At the ML-hybrid DFT (HSE06) level, the (0001) surface of Ba3Lu4O9 (space group R32) (from the bulk band edges) shows an ionization potential of 2.55 eV.